Approximate values: calculated results with some random noise added.

Checked the approximate r2SCAN highest solute-jump saddle-point energy E_sp for diffusion of the Cu_Ti-V_Ti complex in rock-salt titanium monocarbide (remark: The search reached its limit of time before it had tried every likely hop, so a lower path is likelier than usual; The C atoms round a vacancy of Ti can bond to each other in many ways, of which a search meets only some) and got about 2.0 eV.
Going by approximate r2SCAN, the highest solute-jump saddle-point energy E_sp for Si migration by the vacancy mechanism in Al (Fm-3m, fcc, on Al's site, paired with a vacancy of Al) should be 0.64 eV.
Going by approximate HSE06, the highest solute-jump saddle-point energy E_sp for diffusion of the Hf_Al-V_Al complex in θ-aluminium oxide (q=-2) should be 1.98 eV.
In the approximate HSE06 description of diffusion of the Li_Zn-V_Zn complex in zinc-blende ZnS (q=-3) (remark: The guest and the vacancy have formal charges of one sign, so they may repel, and be kept together only by the definition), the highest solute-jump saddle-point energy E_sp is 1.0 eV.
The approximate HSE06 highest solute-jump saddle-point energy E_sp for Sn migration by the vacancy mechanism in AlN (P63mc, wurtzite, on Al's site, paired with a vacancy of Al, charge -2) is 1.8 eV.
Next is diffusion of the Sc_Al-V_Al complex in corundum aluminium oxide (q=-3), where approximate HSE06 puts the highest solute-jump saddle-point energy E_sp at about 2.5 eV.
With exchange and correlation described by approximate r2SCAN, the highest solute-jump saddle-point energy E_sp for diffusion of the Cu_Ni-V_Ni complex in fluorite-type nickel disilicide (remark: In r2SCAN the search met a form with two or more host atoms on other elements' sites, 2.9 eV under the path's top) is about 2.65 eV.
When diffusion of the S_Se-V_Se complex in bulk 2H-tungsten diselenide (q=0) is treated with approximate r2SCAN, the highest solute-jump saddle-point energy E_sp is about 2.55 eV.
For Bi migration by the vacancy mechanism in Ge (Fd-3m, diamond-cubic, on Ge's site, paired with a vacancy of Ge, charge -2, unpaired electrons: 1) (remark: At the lowest form or the saddle a carrier is only weakly bound, and spreads over much of the supercell; The program warned of excitonic_instability at the lowest form or on the highest hop, so an electronic state may not be the lowest), approximate HSE06 gives the highest solute-jump saddle-point energy E_sp as 0.3 eV.
Note on Hf migration by the vacancy mechanism in Ga2O3 (C2/m, β-phase, on Ga's site, paired with a vacancy of Ga, charge -2) (remark: r2SCAN's barrier changed by -0.35 eV from the smaller supercell to the larger, so it may not be converged in the cell's size): highest solute-jump saddle-point energy E_sp with approximate r2SCAN is about 2.92 eV.
If you need the highest solute-jump saddle-point energy E_sp for diffusion of the W_Sn-V_Sn complex in rutile stannic oxide (q=-2), approximate HSE06 gives 2.75 eV.
